# Approximate values from a learned model for materials that may not exist (not calculations)

We ran an ML model of the study of a defect (r²SCAN, against HSE06's band edges) on silver replacing aluminum (Ag_Al) in AlNO2Zn2 (space group Cmc21) (remark: further charges may be stable) and found that its defect formation energy for a midgap Fermi level, minimized over the allowed atomic chemical potentials is 5.41 eV.
We ran ML-r²SCAN+rVV10 on bilayer WSe2 (remark: this method failed a lab check) and found that its work of separation W_sep is 0.350 J m-2.
We ran ML-r²SCAN+rVV10 on NaBiGeTe3 (space group P3m1) and found that its bulk modulus is 35.3 GPa.
When the ML WS2/a-Si0.8Hf0.2O2 interface is calculated with ML-r²SCAN with hybrid band edges (remark: a learned potential made the glass; this method failed a lab check), the barrier height for electrons going from the semiconductor to the insulator is 2.57 eV.
When a film of rutile IrO2(101) on BaBeOTe(010) (Cmcm) is calculated with ML-r²SCAN+rVV10 with HSE06 band edges (remark: this method failed a lab check), the n-type SBH is 1.75 eV.
When amorphous hafnium aluminum silicon zinc oxide (Al/(Hf+Al+Si+Zn) = 0.22, Si/(Hf+Al+Si+Zn) = 0.11, Zn/(Hf+Al+Si+Zn) = 0.1) is calculated with ML-r²SCAN+rVV10 (remark: a learned potential made the glass), the Young modulus is 137 GPa.
When O8TaTi3 (space group P2/m) is calculated with ML-r2SCAN meta-GGA, the modulus of rigidity (G) is 110 GPa.
We ran ML-r²SCAN with HSE06 band edges on the SiGe(110)–TiS interface (remark: this method failed a lab check) and found that its n-type SBH is 0.65 eV.
We ran an ML model of a learned potential on amorphous SiSrON (24.4 at.% Si, 15.6 at.% Sr, 51.7 at.% O and 8.4 at.% N) and found that its dens. is 3.37 g/cm^3.
We ran ML-r2SCAN meta-GGA on InSbSe3 (space group Cmc21) (at 300 K) and found that its isotopically pure κph is 1.57 W/mK.
We ran ML-r2SCAN meta-GGA on S3SeZn4(11-20) surface (space group P3m1) and found that its ionization energy is 6.13 eV.
When LaLuMgZn (space group F-43m) is calculated with ML-r2SCAN meta-GGA, the bulk modulus is 48.9 GPa.
When O8SeTi3 (space group P1) is calculated with ML-r²SCAN+U, the hole effective mass mp* is 4.2 m_0.
We ran ML-r²SCAN with HSE06 band edges on nitrogen replacing oxygen (N_O) in Ge2Lu2O7 (space group P41212) (remark: further charges may be stable) and found that its transition level ε(0/-1) measured from the VBM is 2.63 eV.
When GeNaZn(031) surface (space group Imm2) is calculated with ML-r2SCAN meta-GGA, the workfunction is 3.07 eV.
We ran ML-r2SCAN meta-GGA on AlIrY (space group P-62m) and found that its average linear thermal expansivity at T = 300 K is 9.6 ppm/K.